Neural-network predictions for known or invented materials (not simulated directly):

When As2Ca2La3P2 (P321) is calculated with ML-r2SCAN+rVV10, the energy of formation is -1.6 eV per atom. When B2CPt2W (I4/mmm) is calculated with ML-r2SCAN, the resistivity at 300 K is 21 μΩ cm. When GaN(10-10) with a Cu2As overlayer is calculated with ML-r2SCAN, the interface energy is 1.3 J/m². We ran ML-r2SCAN with HSE06's shift on amorphous Si62K38 oxide (remark: a learned potential made the glass; this method failed a lab check) and found that its estimated Tauc gap is 5.9 eV. When the (001) face of LaNi10Sr (P2/m) is calculated with ML-r2SCAN, the adsorption energy of NH3 by r2SCAN is -0.9 eV. We ran ML-r2SCAN0 on InF3 (indium(III) fluoride) (P-3c1) (remark: without LO-TO splitting) and found that its top optical phonon is 607 cm⁻¹. When P2SbV2 (Pbam) is calculated with ML-HSE06, the estimated band gap is 0.0 eV. We ran ML-r2SCAN+rVV10 on Ba4FrS2Se3 (P2_1) (absolute temperature 300 K) and found that its isotopically pure lattice thermal conductivity is 1.1 W/(m K). We ran ML-r2SCAN on Ge(110) with a RuB2 overlayer and found that its interface energy is 1.2 J/m². When monolayer WSe2 on Au(111) is calculated with ML-r2SCAN+rVV10, the unrelaxed work of separation is 0.6 J/m². We ran ML-r2SCAN on Si53As32Ga15 glass (remark: a learned potential made the glass) and found that its static dielectric constant is 15. We ran ML-HSE06, on the structure from r2SCAN on RhPO4 (Imma) and found that its electronic permittivity in HSE06 is 3.9.